KBi(CO₃)₂ in P2₁ | ML-DFT-r2SCAN (remark: without LO-TO splitting) | highest Γ-point phonon frequency 1594 cm⁻¹